junction between β-(In$_x$Ga$_{1-x}$)$_2$O$_3$ (x = 0.25) and β-(Al$_x$Ga$_{1-x}$)$_2$O$_3$ (x = 0.125) on β-Al$_{1.25}$Ga$_{0.75}$O$_3$(010) by an ML model of a dielectric-dependent hybrid+SOC (remark: this method failed a lab check) => electron barrier from the first layer into the second 0.88 eV
Cd1 Cu2 S3 Se1 Si1 (space group Cm, No. 8) by ML-r²SCANh (remark: without LO-TO splitting) => highest zone-center phonon 503 cm-1
a-Y-B-P-O (cation ratio Y:B:P = 65:29:6) by ML-r²SCAN+rVV10 (remark: a learned potential made the glass) => Young's modulus 99 GPa
Mo(110)–InSe monolayer interface by ML-r²SCAN+rVV10 with HSE06 band edges (remark: this method failed a lab check) => electron barrier 1.00 eV
film of CuPd(110) on lithium niobate-type LiTaO$_3$(10$\bar{1}$0) by ML-r²SCAN+rVV10 with HSE06 band edges => electron barrier 1.85 eV
half-Heusler YNiSb, C dopant on a Sb site (CSb) by ML-r²SCAN with HSE06 band edges (remark: further charges may be stable) => transition level above valence band (0/-1) 0.02 eV
cubic BeS(110) grown on rhombohedral LiTaO$_3$(11$\bar{2}$0) by ML-r²SCAN+rVV10 (remark: this method failed a lab check) => work of separation 1.49 J/m²
amorphous germanium-silicon-antimony (7 at.% Ge, 39 at.% Si and 54 at.% Sb) by ML-r²SCAN+D3 (remark: a learned potential made the glass) => estimated gap without tail states 1.20 eV
Sn2O(SO4) (space group P-421c), Cr on Sn's site by ML-r²SCAN with HSE06 band edges (remark: further charges may be stable) => transition level above valence band (0/-1) 3.41 eV
I4/mmm TiAl3(001) on Pm-3m RuAl(110) by ML-r²SCAN+rVV10 (remark: this method failed a lab check) => work of separation 4.74 J/m²
O3 Pb1 Ti1 (11$\bar{3}$) surface (space group C2/c, No. 15) by ML-r2SCAN => ionization potential 6.18 eV
Pm-3m PrB6(111) on R-3 Y6WO12(11-20), fit 2 by ML-r²SCAN+rVV10 with HSE06 band edges (remark: this method failed a lab check; 4f levels left out) => electron barrier 0.95 eV
ZrO$_2$–AgTi interface by ML-r2SCAN (remark: a learned potential made the glass) => unrelaxed work of separation 2.54 J/m²
Bi3 Na15 O15 Sb2 (space group P2$_1$3, No. 198) by ML-HSE06 => electronic permittivity 3.35
NaI·2H$_2$O (space group P$\bar{1}$, No. 2) by ML-r²SCAN+rVV10 => hole mass 4.9 m_e
titanium-silicon-phosphorus metallic glass (78 at.% Ti, 7 at.% Si and 15 at.% P) by ML-r2SCAN (remark: a learned potential made the glass) => density 4.55 g/cm³